Estimated by a model fitted to DFT

Pm-3m YMg(100) on Fm-3m Pt(100) by estimated r²SCAN+rVV10 -> work of separation 4.95 J/m2
DyNiSb(100) on a CuAlTe2(001) substrate by estimated r²SCAN+rVV10 -> work of separation 1.94 J/m2
Ag(001) on Si3N4(0001) (β-silicon nitride structure) by estimated r²SCAN+rVV10 (remark: this method failed its lab check) -> work of separation 1.08 J/m2
K3AuO(100) on a SrMoO4(112) substrate by estimated r²SCAN+rVV10 -> work of separation 0.52 J/m2
ZnSe2(100) on a BaS(100) substrate by estimated r²SCAN+rVV10 -> work of separation 0.47 J/m2
Ca(111) on GaN(11−20) (wurtzite structure) by estimated r²SCAN+rVV10 (remark: this method failed its lab check) -> work of separation 2.14 J/m2
CoSi(100) on a BaZrN2(001) substrate by estimated r²SCAN+rVV10 (remark: this method failed a lab check: work of separation) -> work of separation 1.87 J/m2
FeNi(101) on a BaSnO3(100) substrate by estimated r²SCAN+rVV10 (remark: this method failed a lab check: work of separation) -> work of separation 2.2 J/m2